Estimates for ideal, clean interfaces

formula & theory & remark & work of interfacial separation [J m-2] \\
\hline
Ni$_{3}$Se$_{2}$ (10-11)/TiB (101) junction & ML-predicted r²SCAN+rVV10 & - & 3.52 \\
NdTe (100)/GeAsSe (001) junction & ML-predicted r²SCAN+rVV10 & this method failed a lab check: work of separation & 0.66 \\
Fddd TiSi2(010) on Fm-3m PbF2(110) & ML-predicted r²SCAN+rVV10 & this method failed a lab check: work of separation & 0.92 \\
Nb (110)/Cr$_{5}$B$_{3}$ (001) junction & ML-predicted r²SCAN+rVV10 & - & 5.34 \\
Sm (0001)/monoclinic MoTe$_{2}$ (001) junction & ML-predicted r²SCAN+rVV10 & - & 1.96 \\
I4/m Ti5Se4(100) on F-43m BeS(100) & ML-predicted r²SCAN+rVV10 & this method failed a lab check: work of separation & 0.83 \\
Fe (111)/Ti$_{2}$N (111) junction & ML-predicted r²SCAN+rVV10 & - & 4.18 \\
PdCu$_{3}$ (100)/orthorhombic CaSnO$_{3}$ (010) junction & ML-predicted r²SCAN+rVV10 & this method failed a lab check: work of separation & 1.87 \\
P-3m1 Ag2F(01-11) on I4/mmm In(101) & ML-predicted r²SCAN+rVV10 & - & 1.33 \\
Bi$_{2}$SiO$_{5}$ (110)/Sr$_{2}$Ge (001) junction & ML-predicted r²SCAN+rVV10 & - & 1.94 \\
tetragonal MoO$_{2}$ (101)/PdCoO$_{2}$ (0001) junction & ML-predicted r²SCAN+rVV10 & - & 3.19 \\
Ni (111)/NiO (100) junction & ML-predicted r²SCAN+rVV10 & this method failed a lab check: work of separation & 1.33 \\
BaNb$_{4}$O$_{6}$ (001)/YCuO$_{2}$ (11-22) junction & ML-predicted r²SCAN+rVV10 & this method failed a lab check: work of separation & 1.48 \\
Ru (0001)/LaMg$_{3}$ (111) junction & ML-predicted r²SCAN+rVV10 & - & 3.31 \\
P63/mmc Re(0001) on Imm2 Cu2GeTe3(101) & ML-predicted r²SCAN+rVV10 & - & 2.44 \\
Fm-3m AcH2(111) on P6/mmm TaB2(0001) & ML-predicted r²SCAN+rVV10 & - & 2.55 \\